Zr5Si3 on β-Ga2O3(100) by ML-r2SCAN with HSE06 band edges (remark: this method failed a lab check) -> Schottky barrier height for electrons 0.14 eV
Mn2AlZnW3O14 [P4_2nm, No. 102], one zinc and one tungsten atom with their lattice sites swapped, charge: 0 by ML-DFT-r2SCAN -> formation energy of a close antisite pair 1.44 eV